ML-r2SCAN+rVV10 gives Cs4Ca3I10 in I4/mmm a formation energy of -1.85 eV per atom.